A fitted model's guesses (not simulated directly)

At the ML-r2SCAN shifted to the HSE06 gap level, Sr₄Y₆O₁₂S in #217 shows an estimated absorption edge offset above Eg of 0.059 eV.
According to ML-r2SCAN+rVV10 shifted to the HSE06 gap, K₂PaU₂Se₆ in #12 has an estimated absorption edge offset above Eg of 0.042 eV.
According to ML-r2SCAN+rVV10 shifted to the HSE06 gap, K₂CaCeSe₄ in #10 has an estimated absorption edge offset above Eg of 0.322 eV.
According to ML-r2SCAN shifted to the HSE06 gap, KRa2ClO6 in Fm-3m has an estimated absorption edge offset above Eg of 0.849 eV.
At the ML-r2SCAN+rVV10 shifted to the HSE06 gap level, C14H12O6S3 in C2/c shows an estimated absorption edge offset above Eg of 0.038 eV.
According to ML-r2SCAN+U shifted to the HSE06 gap, Zr2Mo(AsO4)(As2O7) in P21/c has an estimated absorption edge offset above Eg of 0.135 eV.
At the ML-r2SCAN+rVV10 shifted to the HSE06 gap level, SrMg₂P₂ in #17 shows an estimated absorption edge offset above Eg of 0.473 eV.
According to ML-r2SCAN shifted to the HSE06 gap, Ba2SrMgSn4O12 in P-1 has an estimated absorption edge offset above Eg of 0.352 eV.
At the ML-r2SCAN+U shifted to the HSE06 gap level, MgMn(CO₃)₂ in #148 shows an estimated absorption edge offset above Eg of 0.175 eV.
According to ML-r2SCAN+U shifted to the HSE06 gap, CaGeF₄ in #15 has an estimated absorption edge offset above Eg of 0.209 eV.
According to ML-r2SCAN shifted to the HSE06 gap, Cs₂MoCCl₄O₂F₄ in #36 has an estimated absorption edge offset above Eg of 0.090 eV.
At the ML-r2SCAN+rVV10 shifted to the HSE06 gap level, KAcSnS₄ in #11 shows an estimated absorption edge offset above Eg of 0.244 eV.
According to ML-r2SCAN shifted to the HSE06 gap, RhIn₅Se₈ in #5 has an estimated absorption edge offset above Eg of 0.170 eV.
At the ML-r2SCAN shifted to the HSE06 gap+SOC level, Tl₃FeS₃ in #11 shows an estimated absorption edge offset above Eg of 0.161 eV.
According to ML-r2SCAN+rVV10 shifted to the HSE06 gap, Fr2NaAsBr6 in Fm-3m has an estimated absorption edge offset above Eg of 0.295 eV.
According to ML-r2SCAN+rVV10 shifted to the HSE06 gap, C₁₂H₁₄N₂O₄SBa in #2 has an estimated absorption edge offset above Eg of 0.047 eV.